{"compound": "CsLaS2O6", "space_group": "P21/c", "method": "ML-r2SCAN+rVV10", "effective mass of a hole (m*h) [m_e]": 6.8}
{"compound": "R-3 ScCl3 (0001) deposited on I-42d CuGaS2 (110)", "method": "ML-r2SCAN+rVV10 with HSE06 band edges", "valence band discontinuity ΔEv (positive if higher in ScCl3) [eV]": -2.91}
{"compound": "LaY3S6", "space_group": "P1", "system": "diffusion of interstitial S, path: the easiest", "method": "ML-HSE06 on a learned potential's paths", "activation energy for migration [eV]": 0.70}
{"compound": "B8H12N6O4", "space_group": "P2_1/c", "method": "ML-r2SCAN+rVV10", "effective mass of a hole (m*h) [m_e]": 6.1}
{"compound": "TiZrO4", "space_group": "P-1", "system": "(001) surface", "method": "an ML model of the study of adsorption in HSE06 (starting from r2SCAN's structures)", "sulfur adsorption energy calculated with the HSE06 hybrid functional [eV]": 1.29}
{"compound": "Fe7NiN2", "space_group": "P4/mmm", "method": "ML-DFT (r2SCAN)", "bulk modulus B0 [GPa]": 198}
{"compound": "Ce3MgN4", "space_group": "P4/mmm", "method": "ML-DFT (r2SCAN)", "ρ(300 K) [μΩ-cm]": 93}
{"compound": "amorphous aluminum tungsten boron oxide (Al0.68W0.21B0.11O1.815)", "method": "ML-r2SCAN+rVV10", "remark": "a learned potential made the glass", "Young's modulus [GPa]": 97}
{"compound": "amorphous Sc0.8Al0.2O1.5 on SiGe3", "method": "ML-r2SCAN with hybrid band edges", "remark": "a learned potential made the glass; this method failed a lab check", "electron tunneling barrier [eV]": 2.46}
{"compound": "YCo4", "space_group": "Pmma", "method": "ML-DFT (r2SCAN)", "formation energy per atom [eV atom⁻¹]": -0.07}
{"compound": "AlGaSb (31.25% Al)/InAlSb (6.25% In) interface grown on GaAs0.25Sb0.75(110)", "method": "ML-HSE06 with spin–orbit coupling", "remark": "this method failed a lab check", "conduction band discontinuity ΔEc (positive if higher in In0.0625Al0.9375Sb) [eV]": -0.03}
{"compound": "BaGeSb2Rh3", "space_group": "C222", "system": "(Rh_Ge + Ge_Rh) defect complex, charge: 0", "method": "ML-DFT (r2SCAN)", "close anti-site pair energy [eV]": 2.42}
{"compound": "film of P4_2/mnm GeO2 (110) on Fm-3m HfB12 (111), lattice match 4", "method": "ML-r2SCAN+rVV10", "remark": "this method failed a lab check", "work of separation per unit area [J/m^2]": 2.24}
{"compound": "Mn2Fe2BAs2", "space_group": "I4/m", "method": "ML-DFT (r2SCAN)", "formation energy per atom [eV atom⁻¹]": -0.20}
{"compound": "SiGe (18.75% Ge)/SiGe (71.875% Ge) interface grown on Si0.75Ge0.25(110)", "method": "ML-HSE06 with spin–orbit coupling", "remark": "this method failed a lab check", "valence band discontinuity ΔEv (positive if higher in Si0.8125Ge0.1875) [eV]": -0.54}
{"compound": "P63/mmc SrCuAs(0001) on Pmc21 ScAlN2(010) [wurtzite (10-10)]", "method": "ML-r2SCAN+rVV10 with HSE06 band edges", "valence band discontinuity ΔEv (positive if higher in SrCuAs) [eV]": 2.68}